ML estimates for possibly hypothetical materials (not simulated directly).

ML-r2SCAN run on (102) MnPd6Zn surface (P4/mmm, No. 123) finished: work function φ = 4.68 eV
ML-r2SCAN run on Ba15Sc (P4/mmm) finished: formation enthalpy = 0.04 eV/atom